amorphous Ge55C34Ta11 oxide was studied in ML-r²SCAN with HSE06's shift (remark: a learned potential made the glass; this method failed a lab check), where its estimated Eg (Tauc) equals 5.31 eV.